Neural-network predictions for known or invented materials (not simulated directly)

Calculations on Sr₂GeSe₂S₂ [P2₁/m, No. 11] with ML-r2SCAN+rVV10 yield a widest phonon gap of 77 cm-1.
With ML-r2SCAN meta-GGA, we obtain for Al₆Mg₄Ca₂Ba₃N₁₂ [P1̄, No. 2] a widest phonon gap of 0 cm-1.
With ML-r2SCAN meta-GGA, we obtain for Zr6CoAs2 [P-62m] a widest phonon gap of 0 cm-1.
Calculations on Pr₁₀CaO₁₆ [R3m, No. 160] with ML-r2SCAN meta-GGA yield a widest phonon gap of 24 cm-1.
Calculations on MnCaSr₂O₆ [P2₁/c, No. 14] with ML-r2SCAN meta-GGA yield a widest phonon gap of 71 cm-1.
With ML-r2SCAN meta-GGA, we obtain for Zn₂Na₂Sr₃As₄ [P3̄m1, No. 164] a widest phonon gap of 0 cm-1.
With ML-r2SCAN+rVV10, we obtain for SrAuCa [F4̄3m, No. 216] a widest phonon gap of 16 cm-1.
With ML-r2SCAN+rVV10, we obtain for RuCu₂Ca₄O₈ [Pc, No. 7] a widest phonon gap of 8 cm-1.
With ML-r2SCAN meta-GGA, we obtain for Ca₂AsH [Fd3̄m, No. 227] a widest phonon gap of 380 cm-1.
Calculations on Sr₃MgO₄ [Cm, No. 8] with ML-r2SCAN meta-GGA yield a widest phonon gap of 20 cm-1.
Calculations on Zr₃SrCS₅ [Pnma, No. 62] with ML-r2SCAN+rVV10 yield a widest phonon gap of 164 cm-1.
With ML-r2SCAN meta-GGA, we obtain for RaLi₃SbPtO₇ [P312, No. 149] a widest phonon gap of 38 cm-1.
With ML-r2SCAN+rVV10, we obtain for AuLaSrS₃ [Pnma, No. 62] a widest phonon gap of 17 cm-1.
Calculations on ErCu₃O₈S₂Cl [Pmmn, No. 59] with ML-r2SCAN meta-GGA yield a widest phonon gap of 205 cm-1.
With ML-r2SCAN meta-GGA, we obtain for ZnHf₅Sb₆As [C2/m, No. 12] a widest phonon gap of 3 cm-1.
With ML-r2SCAN+rVV10, we obtain for TiO₇I₂ [Cmc2₁, No. 36] a widest phonon gap of 37 cm-1.
Calculations on ordered Cs₀.₅Li₀.₅GaTeO [I4̄2d, No. 122] with ML-r2SCAN+rVV10 yield a widest phonon gap of 178 cm-1.
With ML-r2SCAN meta-GGA, we obtain for CuSr₃KO₆ [R3̄c, No. 167] a widest phonon gap of 20 cm-1.
With ML-r2SCAN meta-GGA, we obtain for Au₄CdK₂Se₄ [Ibam, No. 72] a widest phonon gap of 28 cm-1.
Calculations on MnCr7 [Fm-3m] with ML-r2SCAN meta-GGA yield a widest phonon gap of 0 cm-1.
With ML-r2SCAN meta-GGA, we obtain for Cr₄FeCuSe₄S₄ [F4̄3m, No. 216] a widest phonon gap of 16 cm-1.
With ML-r2SCAN meta-GGA, we obtain for NiBaB₄Ge₂ [R3̄m, No. 166] a widest phonon gap of 134 cm-1.
Calculations on NbAuS₂ [C222, No. 21] with ML-r2SCAN meta-GGA yield a widest phonon gap of 31 cm-1.
Calculations on Hf3O5 [C2] with ML-r2SCAN meta-GGA yield a widest phonon gap of 30 cm-1.